Estimated by a model fitted to DFT

CsCl-type TbMg(100)/cubic Fe3O4(100) | surrogate r²SCAN+rVV10 | interfacial work of separation 3.7 J/m²
Ba(110) on a WSi2(001) (molybdenum disilicide structure) substrate | surrogate r²SCAN+rVV10 (remark: this method has passed no lab check, and failed one on pairs that react) | interfacial work of separation 2.3 J/m²
tetragonal ZrS(001)/orthorhombic InGaN2(100) [wurtzite (11-20)] | surrogate r²SCAN+rVV10 (remark: this method failed a lab check: work of separation) | interfacial work of separation 0.8 J/m²
cubic Ni3Ge(111)/orthorhombic Ba2In2O5(100) | surrogate r²SCAN+rVV10 (remark: this method failed a lab check: work of separation) | interfacial work of separation 1.9 J/m²